Estimates, from a fitted model

# ML-estimated room-temperature thermal conductivity [W/(m K)]; ML-estimated formation enthalpy [eV/at.]; ML-estimated elastic modulus [GPa]; ML-estimated θ_D [K]
Er2Ho2Bi2Ge6O21 = 1.8 -2.4 128 377
P0.504Zr0.616Ir0.98Sb0.9 = 3.9 -0.8 168 273
CrAs2 = 6.4 -0.22 195 431
Ta2PtS6 = 15 -0.9 72 236
GeBi4Se7 = 0.77 -0.32 54 176
Li3NdSb2 = 2.2 -0.9 77 298
Zn0.72Mn0.28Se = 3.9 -0.9 61 246
Mg3Cu7 [P-1] = 120 -0.10 97 334
Ca0.5Sr0.5F2 = 4.4 -4.2 92 420
Li3SnP7 = 2.9 -0.41 69 395
Dy3BSb3P = 6.8 -0.9 96 252
Ga0.08AgIn0.92Se2 = 0.79 -0.47 38.6 171
TiTeO = 5.2 -2.0 63 253
B14WO24 = 6.4 -2.6 98 564
AlAg3P2 [Ibam] = 1.4 -0.19 76 236
Mg3Bi2S6 = 1.2 -1.0 68 267